ML estimates for known or invented materials (not simulated directly):

| Crystal | Symmetry | Theory | Static dielectric constant |
|---|---|---|---|
| Tb2Ge2O7 | C2/m | ML-r2SCAN and HSE06 | 10.1 |
| cubic SnPtGdLi | F-43m | ML-DFT-r2SCAN | 29.3 |
| monoclinic NiLu2GeO6 | P21/c | ML-DFT-HSE06 | 15.7 |
| NaLaTm4Mo2O14 | P21 | ML-DFT-HSE06 | 21.9 |
| monoclinic NbTh2LaO8 | P21 | ML-DFT-r2SCAN | 29.9 |
| monoclinic CrAl2InS6 | C2/c | ML-DFT-r2SCAN | 12.8 |
| monoclinic NiSr2TeO6 | C2/m | ML-r2SCAN+U, with HSE06's ε∞ | 14.4 |
| monoclinic PtPbI6 | C2/c | ML-r2SCAN+rVV10 and HSE06 | 13.1 |
| monoclinic MoLi2P5O15 | P21/m | ML-r2SCAN+U, with PBEsol+U's ε∞ | 5.40 |
| orthorhombic WLaN3 | Cmc21 | ML-DFT-r2SCAN | 39.9 |
| perovskite VHoO3 | - | ML-HSEsol | 17.0 |
| BaZnF4 | P21/c | ML-r2SCAN+rVV10 | 9.8 |
| cubic MgSr3O4 | Pm-3m | ML-PBE0 | 44.3 |
| MgFeGaO4 | Imma | ML-r2SCAN, with HSE06's ε∞ | 12.2 |
| trigonal ordered ZnTe0.25Se0.625S0.125 | P3m1 | ML-r2SCAN+D4 | 9.7 |
| tetragonal Ga9Al6C2N13 | I-4 | ML-DFT-r2SCAN | 9.4 |